Q: What does an ML model of a learned potential give for melt-quenched amorphous As–Se–S (14 at.% As, 39 at.% Se and 47 at.% S)?
A: The density is 3.16 g/cm³.

Task: estimate the ML-DD-RSH-CAM result for Se vacancy in SrHf4Zn2Se6O5 [P1] (remark: further charges may be stable).
Answer: transition level above valence band (+1/0) 2.32 eV

Task: estimate the ML-r2SCAN with HSE06 band edges result for N on O's site in ZrO2 [P21/c] (in the growth that favours it most) (remark: further charges may be stable).
Answer: formation energy with Fermi level in mid gap 1.57 eV

Q: What does ML-r2SCAN+rVV10 give for amorphous Sn60In30Co10 oxide (remark: a learned potential made the glass)?
A: The density is 6.62 g/cm³.

Q: What does ML-r2SCAN+rVV10 with HSE06 band edges give for Pb substituting for Bi in Bi2InTlLi4Se8 [P2/m, No. 10] (growth conditions giving the lowest defect formation energy) (remark: further charges may be stable)?
A: The formation energy with Fermi level in mid gap is 0.14 eV.

Q: What does ML-HSE06 with spin-orbit coupling where it matters, over all directions give for La2TeS2 [Pnma, No. 62] (carriers: electrons)?
A: The electron effective mass is 0.49 m_e.

Task: estimate the ML-r2SCAN+U and HSE06 result for SmAlO4 [R-3].
Answer: electronic permittivity 3.60

Q: What does ML-r²SCAN give for Zn4RhMo2B2 [Pmm2, No. 25]?
A: The shear modulus is 92 GPa.

Q: What does ML-r2SCAN+rVV10 give for amorphous C70B30 at 3.084 g/cm³ (remark: a learned potential made the glass)?
A: The formation energy is 0.54 eV/atom.

Task: estimate the ML-r²SCAN result for a CoGa3 contact to H-terminated diamond (110).
Answer: interface energy 0.12 J/m²

Q: What does ML-HSE06 + SOC give for the Si/InAs1−xPx (x = 0.75) interface on In0.1875Ga0.8125As(001) (remark: this method failed a lab check)?
A: The electron barrier from the first layer into the second is 0.34 eV.

Q: What does ML-r2SCAN+rVV10 give for melt-quenched amorphous Al-La-O-N (cation ratio Al:La = 54:46, N/(N+O) = 0.15) (remark: a learned potential made the glass)?
A: The formation energy is -3.15 eV/atom.

Task: estimate the ML-r2SCAN with HSE06 band edges result for Zr substituting for vanadium in V2ZnO6 [C2/m, No. 12] (growth conditions giving the lowest defect formation energy) (remark: further charges may be stable).
Answer: formation energy with Fermi level in mid gap 2.33 eV

Q: What does ML-r²SCAN give for the dilute limit of Co doping in Ta [Pm-3n, No. 223]?
A: The heat of solution from its element is 0.10 eV.

Task: estimate the ML-DFT-LDA result for Al2Nb3Sc4B12 [P-3m1, No. 164].
Answer: predicted band gap 0.00 eV

Q: What does ML-r2SCAN+rVV10 give for melt-quenched amorphous Ge–Se–S (17 at.% Ge, 40 at.% Se and 43 at.% S) (remark: a learned potential made the glass)?
A: The Young's modulus is 11.6 GPa.